Machine-learning estimates, not calculations

| Crystal | Method | Remark | Result |
|---|---|---|---|
| Nb3B4(001) with a ZrC(100) overlayer | ML-estimated r2SCAN+rVV10 | - | interface separation energy 3.3 J/m2 |
| V(100) with a Cr5B3(112) overlayer | ML-estimated r2SCAN+rVV10 | - | interface separation energy 5.6 J/m2 |
| CdZnTe2(112) [zincblende (110)] with an InGaSb2(112) [zincblende (110)] overlayer | ML-estimated r2SCAN+rVV10 | - | interface separation energy 0.99 J/m2 |
| CsH(100) with an YOF(0001) overlayer | ML-estimated r2SCAN+rVV10 | - | interface separation energy 0.24 J/m2 |
| P(010) with a BaAg2(112) overlayer | ML-estimated r2SCAN+rVV10 | this method failed a lab check: work of separation | interface separation energy 0.96 J/m2 |
| ZnSe2(110) with a NbSe2(0001) overlayer | ML-estimated r2SCAN+rVV10 | this method failed a lab check: work of separation | interface separation energy 0.31 J/m2 |
| MoB2(01-12) with a TiAl(110) overlayer | ML-estimated r2SCAN+rVV10 | - | interface separation energy 4.14 J/m2 |
| MgTiO3(01-12) with a Ca2GeO4(100) overlayer | ML-estimated r2SCAN+rVV10 | - | interface separation energy 0.83 J/m2 |
| BaPd(010) with a PtCoO2(01-12) overlayer | ML-estimated r2SCAN+rVV10 | - | interface separation energy 1.55 J/m2 |
| Fm-3m HoN(100) on R-3m NaInS2(10-14) | ML-estimated r2SCAN+rVV10 | - | interface separation energy 0.62 J/m2 |
| CaCrO4(101) with a Rb2Te(110) overlayer | ML-estimated r2SCAN+rVV10 | - | interface separation energy 0.56 J/m2 |
| LaMg(110) with a BaAg2(011) overlayer | ML-estimated r2SCAN+rVV10 | - | interface separation energy 1.27 J/m2 |
| CuZn(110) on B-ended MgB2(10−14) (aluminium diboride structure) | ML-estimated r2SCAN+rVV10 | this method has passed no lab check, and failed one on pairs that react | work of interfacial separation per unit area 2.1 J/m2 |
| Fd-3m LuRh2(100) on P63/mmc WB2(0001) | ML-estimated r2SCAN+rVV10 | - | interface separation energy 4.58 J/m2 |
| ErSb(100) with a HfGe2(010) overlayer | ML-estimated r2SCAN+rVV10 | - | interface separation energy 1.57 J/m2 |
| InP(100) with a Nb3Au(100) overlayer | ML-estimated r2SCAN+rVV10 | this method failed a lab check: work of separation | interface separation energy 3.32 J/m2 |
| PdSe2(001) with a GaS(0001) overlayer | ML-estimated r2SCAN+rVV10 | - | interface separation energy 0.27 J/m2 |
| F-43m BAs(111)A on Fm-3m CdF2(111) | ML-estimated r2SCAN+rVV10 | - | interface separation energy 1.89 J/m2 |
| ScSi(001) with a Zr5Te4(110) overlayer | ML-estimated r2SCAN+rVV10 | - | interface separation energy 1.32 J/m2 |
| P63/mmc Tc(0001) on C2/c ZnSiO3(110) | ML-estimated r2SCAN+rVV10 | this method failed a lab check: work of separation | interface separation energy 1.77 J/m2 |
| P-3m1 ZrTe2(0001) on Pnma ZrPtGe(101) | ML-estimated r2SCAN+rVV10 | - | interface separation energy 0.99 J/m2 |
| Ba4Sb2O(001) with a GaP(110) overlayer | ML-estimated r2SCAN+rVV10 | - | interface separation energy 0.58 J/m2 |
| Fm-3m Cu(111) on F-43m BP(110) | ML-estimated r2SCAN+rVV10 | this method failed a lab check: work of separation | interface separation energy 2.43 J/m2 |
| Fm-3m Co2FeAl(100) on P63/mmc MgMoN2(10-12) | ML-estimated r2SCAN+rVV10 | this method failed a lab check: work of separation | interface separation energy 4.01 J/m2 |